Estimates for ideal, clean interfaces

ML-predicted r2SCAN+rVV10 predicts that NiSi2 (110) on top of Ta3AlC2 (0001) has a work of interfacial separation of 4.1 J/m². ML-predicted r2SCAN+rVV10 gives Cu3Au (100) on top of ZnTe (100) (remark: this method failed a lab check: work of separation) a work of interfacial separation of 1.4 J/m². ML-predicted r2SCAN+rVV10 gives an Au (111)/Ti-terminated Ti3SiC2 (0001) (312 MAX type) stack (remark: this method has passed no lab check, and failed one on pairs that react) a work of separation (WoS) of 4.6 J/m². ML-predicted r2SCAN+rVV10 gives HfIr3 (111) on top of AlAs (110) (remark: this method failed a lab check: work of separation) a work of interfacial separation of 2.9 J/m². ML-predicted r2SCAN+rVV10 predicts that a Ru (0001)/Mo-terminated Mo3Si (001) (A15 type) stack (remark: this method has passed no lab check, and failed one on pairs that react) has a work of separation (WoS) of 4.4 J/m². ML-predicted r2SCAN+rVV10 predicts that R-3m HgIn(01-12) on Fm-3m Rb2Se(111) (remark: this method failed a lab check: work of separation) has a work of interfacial separation of 0.5 J/m². ML-predicted r2SCAN+rVV10 predicts that I41/amd Sn(110) on Pm-3m YMg(111) has a work of interfacial separation of 2.6 J/m². ML-predicted r2SCAN+rVV10 gives I4/mcm Mo2B(001) on P63/mmc AlTi4N3(0001) a work of interfacial separation of 5.3 J/m². ML-predicted r2SCAN+rVV10 predicts that YB12 (110) on top of YbIn (110) has a work of interfacial separation of 3 J/m². ML-predicted r2SCAN+rVV10 gives CoAl (110) on top of LaAsTe (101) (remark: this method failed a lab check: work of separation) a work of interfacial separation of 1.3 J/m². ML-predicted r2SCAN+rVV10 gives NdZn (100) on top of NdTe (100) a work of interfacial separation of 1.4 J/m².